Estimated by a model fitted to DFT

When R-3m NaYS2(0001) on F-43m GaAs(111)B is calculated with ML-predicted r²SCAN+rVV10, the work of separation W_sep is 0.79 J m-2.

We ran ML-predicted r²SCAN+rVV10 on a Pm3̄m KHgF₃(100)/R3̄m AgScO₂(0001) stack and found that its work of separation W_sep is 1.22 J m-2.

When Pm-3n V3Sb(110) on P63/mmc Zn(0001) is calculated with ML-predicted r²SCAN+rVV10, the work of separation W_sep is 3.9 J m-2.

We ran ML-predicted r²SCAN+rVV10 on Cu(001) on K-terminated KMgF₃(001) (remark: this method failed a lab check: a work of adhesion's change between two substrates) and found that its work of separation W_sep is 0.3 J m-2.